Provenance: each value below was estimated by a machine-learned model emulating the named method, and none was calculated or measured. Some random noise has been added.

[estimated HSE06 hybrid DFT] The E_bind (neutral pair from neutral constituents, positive = bound) for H on Ge's site next to interstitial Li in diamond-cubic Ge (Fd-3m) is 1.47 eV.
As for an extra Li atom between lattice sites where HfGe2 meets Si (001) (remark: an idealized interface), the best-site segregation energy (interface minus semiconductor interior) with estimated r2SCAN meta-GGA comes out at about -0.96 eV.
Here the complex binding energy (energy released on pairing) for neutral defects for fluorine substituting for nitrogen paired with palladium substituting for boron in h-boron nitride (P6$_3$/mmc) is given by estimated HSE06 hybrid DFT as 5.22 eV.
According to estimated HSE06 hybrid DFT, the association energy (positive = bound) for neutral defects for zinc replacing gallium next to a platinum interstitial in monoclinic Ga2O3 equals 3.15 eV.
The dopant segregation energy (positive if the dopant prefers the semiconductor interior to every interface site) obtained with estimated r2SCAN meta-GGA for an extra Pt atom between lattice sites at the junction of Mg0.8Al0.2O1.1 and Si (001) (remark: an idealized interface; a learned potential made the glass) is -0.3 eV.
The value we adopt for the estimated HSE06 hybrid DFT complex binding energy (neutral defects, > 0 is attractive) of an Ag<sub>Ge</sub>-Cr<sub>i</sub> pair in zinc-blende Si<sub>0.5</sub>Ge<sub>0.5</sub> (chemically ordered alloy) is about 1.5 eV.
The estimated r2SCAN meta-GGA prediction for the segregation energy per atom (most stable interface position minus a position inside the semiconductor) of the Zr interstitial at the boundary between Ge (001) and a film of Zn (hcp) (remark: an idealized interface) is about -2.56 eV.
Our estimated r2SCAN meta-GGA estimate of the best-site segregation energy (interface minus semiconductor interior) for the Na_i defect where LaGe meets Si (001) (remark: an idealized interface) is -1.24 eV.
Note that the estimated HSE06 hybrid DFT pairing energy (positive means attraction) for neutral defects for the (Fe_{i}–Te_{O}) defect complex in θ-aluminum oxide is 0.1 eV.
In this work, the association energy (energy cost of separating the pair) for neutral defects for the complex formed by In at a substitutional site and Ta at a substitutional site in diamond-cubic germanium (Fd-3m, #227) at the estimated HSE06 hybrid DFT level is about 0.2 eV.
[estimated r2SCAN meta-GGA] The dopant segregation energy (best interface site relative to the semiconductor interior, negative if the interface is preferred) for the Be-on-Si substitution at the junction of GdSi and SiGe (001) (remark: an idealized interface) is -1.5 eV.
The estimated r2SCAN meta-GGA functional places the segregation energy (final minus initial energy as the dopant leaves the semiconductor interior for the best interface site) for a substitutional B atom at the junction of Pt and Ge (110) (remark: an idealized interface) at -0.15 eV.
The value we adopt for the estimated r2SCAN meta-GGA best-site segregation energy (interface minus semiconductor interior) of the Te_Si substitutional defect at the interface of Si (001) with an overlayer of LaSn3 (remark: an idealized interface) is about -2.4 eV.
Result for the Pt (111)/Ti-terminated 211 MAX-type Ti2AlC (0001) junction incorporating B at an areal density of 3.5 nm^-2 (remark: not checked against measurements), estimated r2SCAN meta-GGA level, interfacial work of separation (both surfaces relaxed, impurity retained by the one that binds it more strongly): about 5.2 J m⁻².
The estimated HSE06 hybrid DFT value of the association energy (positive if bound) for neutral defects for an oxygen interstitial paired with substitutional cadmium in diamond-cubic Ge is 0.62 eV.
If you need the best-site segregation energy (interface minus semiconductor interior) for a single W interstitial at an interface site in the Ru2Si/Ge (111) stack (remark: an idealized interface), estimated r2SCAN meta-GGA gives about -3.73 eV.
